ML-r2SCAN meta-GGA predicts that Y2PdAgAu (C2/m) has an interband contribution to ε2 at 0.5 eV of 71.

ML-HSE06 hybrid DFT gives C_As in ZnGeAs₂ (No. 122) (remark: further charges may be stable) a (0/1−) charge transition level below the CBM of 1.1 eV.

ML-r2SCAN shifted to the HSE06 gap gives TlCuGaF₆ (No. 74) a direct-transition absorption onset at α = 1 × 10⁴ cm⁻¹ of 4.4 eV.

ML-r2SCAN meta-GGA predicts that NaH₂PO₃ (No. 33) has a highest zone-centre LO frequency of 2931 cm⁻¹.